Estimates, from a fitted model

Columns: ML-estimated melting point [kelvins]; ML-estimated θ_D [K]; ML-estimated formation enthalpy [eV/atom]
Cd2GaVO6: 1313 370 -1.95
Si₇Sr₈: 1513 310 -0.50
ZnTiSr₂Si₂O₉: 1657 480 -3.12
Ga₅Yb₃O₁₂: 2124 510 -2.86
MgH3F5: 443 390 -2.47
LiBaAsSe₃ [Pbam]: 988 200 -1.23
AlGeH₉C₃Br₂O: 413 210 -0.47
Pt₇Pb₂: 1474 190 -0.19